monoclinic Y4Mo3 [Cm]
functional: ML-r2SCAN+rVV10, quasi-harmonic to first order
average linear CTE at 300 K (r2SCAN): 8 10⁻⁶/K

rhombohedral SnGeO3 [R-3]
functional: ML-r2SCAN, quasi-harmonic to first order
average linear CTE at 300 K (r2SCAN): 9 10⁻⁶/K

triclinic Y3AlCo2S8 [P-1]
functional: ML-r2SCAN, quasi-harmonic to first order
average linear CTE at 300 K (r2SCAN): 10 10⁻⁶/K

monoclinic IrSi3As3 [Cm]
functional: ML-r2SCAN, quasi-harmonic to first order
average linear CTE at 300 K (r2SCAN): 6 10⁻⁶/K

NbTi3 [P-6m2]
functional: ML-r2SCAN
average linear thermal expansivity at T = 300 K: 7 10⁻⁶/K

cubic Sc3CSb [Pm-3m]
functional: ML-r2SCAN
average linear thermal expansivity at T = 300 K: 10 10⁻⁶/K

hexagonal Mn3AsO8 [P63mc]
functional: ML-r2SCAN, quasi-harmonic to first order
average linear CTE at 300 K (r2SCAN): 6 10⁻⁶/K

tetragonal TaFeNi14 [P4/mmm]
functional: ML-r2SCAN, quasi-harmonic to first order
average linear CTE at 300 K (r2SCAN): 11 10⁻⁶/K

orthorhombic TiNb2AsN2 [Pnn2]
functional: ML-r2SCAN, quasi-harmonic to first order
average linear CTE at 300 K (r2SCAN): 7 10⁻⁶/K

monoclinic ordered Ba0.5Sr0.5O [C2]
functional: ML-r2SCAN, quasi-harmonic to first order
average linear CTE at 300 K (r2SCAN): 14 10⁻⁶/K

cubic Ti7TaN8 [Fm-3m]
functional: ML-r2SCAN
average linear thermal expansivity at T = 300 K: 7 10⁻⁶/K

monoclinic Cs7Fe4S8 [Cc]
functional: ML-r2SCAN, quasi-harmonic to first order
average linear CTE at 300 K (r2SCAN): 24 10⁻⁶/K

tetragonal Ba24Ti3RuO31Se [P4mm]
functional: ML-r2SCAN, quasi-harmonic to first order
average linear CTE at 300 K (r2SCAN): 13 10⁻⁶/K

orthorhombic BeGa2Te4 [Pnma]
functional: ML-r2SCAN, quasi-harmonic to first order
average linear CTE at 300 K (r2SCAN): 10 10⁻⁶/K

PrTaO4 [I41/amd]
functional: ML-r2SCAN, quasi-harmonic to first order
average linear CTE at 300 K (r2SCAN): 3 10⁻⁶/K

hexagonal SmTaN2 [P-6m2]
functional: ML-r2SCAN, quasi-harmonic to first order
average linear CTE at 300 K (r2SCAN): 6 10⁻⁶/K